Crystal & Symmetry & Case & Functional & Remark & Result \\
\hline
a-Nb$_{0.89}$Zr$_{0.11}$O$_{x}$ & - & - & ML-r2SCAN+rVV10 & a learned potential made the glass & E$_{form}$ -2.92 eV per atom \\
SnSe & Pbca & - & ML-r2SCAN+rVV10 & - & estimated electronic band gap 0.96 eV \\
a-Hf$_{0.79}$Al$_{0.17}$La$_{0.04}$O$_{x}$ & - & - & ML-r2SCAN+rVV10 & a learned potential made the glass & Young modulus 148 GPa \\
Al$_{2}$HgGeSb$_{4}$ & I$\bar{4}$2m & 300 K & ML-r2SCAN+rVV10 & - & lattice thermal conductivity κ$_{pure}$ of isotopically pure material 5.0 W/(m K) \\